Approximate values: calculated results with some random noise added.

Within approximate r²SCAN+rVV10 with HSE06 band edges, the hole barrier from the lower sheet into the upper for a GaS/SnSe₂ heterobilayer (remark: this method failed a lab check: barrier for holes) comes to about 0.33 eV.
Approximate HSE06 puts the binding energy (positive if they attract) (between neutral defects) for a defect pair of Bi on a lattice site and Si on a lattice site (Bi(Ge)–Si(Ge)) in Ge at -0.28 eV.
Estimated segregation energy from the bulk for S for Si in the film (site 1, with 3 Ti and 3 Si as neighbours) at a contact of amorphous Ti0.50Si0.50 on Si, sample 13 (approximate HSE06 + spin-orbit coupling): about -2.9 eV.
With exchange and correlation described by approximate r²SCAN+rVV10, the work of separation for I4/mmm Pa(101) on C2/m CuAl(101̄) is about 3.3 J/m².
For S substituting for Ge in plane 3 (site 3, 3 Ge and 1 Si neighbors) at the a-Ti₀.₆₂(Si,Ge)0.38/Si₀.₅Ge₀.₅ interface, sample 4, approximate r²SCAN (Ansatz, on VASP's structure) gives the segregation energy from the bulk as about -1.12 eV.
What does approximate HSE06 give for the segregation energy (from the interior of Ge) of Al in place of Ge or Si at the interface of Ge on Si(110) (1.59×10¹⁴ per cm²)? 0.1 eV.
In the case of P212121 GeF2(011) on Fm-3m Xe(110), the conduction offset (film less substrate) from approximate r²SCAN+rVV10 with HSE06 band edges is -1.1 eV.
With the approximate HSE06 functional, the segregation energy (from the interior of Si) for an interstitial H atom at the Si₀.₅Ge₀.₅-on-Si(110) interface (1.19×10¹⁴ cm⁻²) (remark: the alloy is an ordered stand-in) works out to about 0.09 eV.
Approximate r²SCAN | Zn in place of Ge or Si at the interface of Si0.75Ge0.25 on Si(110) (1.19×10¹⁴ per cm²) (remark: the alloy is an ordered stand-in) | segregation energy (from the interior of Si0.75Ge0.25) | about -0.01 eV
For the migration barrier (within the (0 0 1) plane) for interstitial Au (Auᵢ) diffusion in WSe₂ (P6₃/mmc, No. 194, bulk 2H, 1+ charge state) (remark: r2SCAN's barrier changed by -0.12 eV from the smaller supercell to the larger, so it may not be converged in the cell's size), the approximate r²SCAN value is 0.25 eV.
The approximate HSE06 functional places the segregation energy (from the interior of GaAs) for Te replacing As at the interface between Al₀.₂₅Ga₀.₇₅As and the GaAs(001) substrate (1.56×10¹⁴ cm⁻²) at about 0.04 eV.
Within approximate r²SCAN, the migration barrier (within the (0 0 1) plane) for interstitial P (Pᵢ) diffusion in La₂O₃ (P3̄m1, No. 164, hexagonal, 5+ charge state) (remark: The lowest form's or the saddle's largest moves, in the smaller cell and then in HSE06, add up to over 0.8 Å, so HSE06's value is less sure) comes to about 2.92 eV.
The approximate r²SCAN (VASP, on a learned potential's structure, cutoff ev: 450, mesh ang: 32) data give the segregation energy per defect for a Σ5(210) grain boundary in Ir with Si at interstitial site 1 and B at interstitial site 2 (2-fold supercell) as -1.23 eV.
The approximate r²SCAN+rVV10 result for the work of separation of Fm3̄m Co(100) on I4̄2d AgAlS₂(103) (remark: this method failed a lab check: work of separation) is about 1.6 J/m².
The approximate r²SCAN with HSE06 band edges value of the electron barrier for a VPt/InAlP₂(110) Schottky contact (remark: this method failed its lab check) is about 1.30 eV.
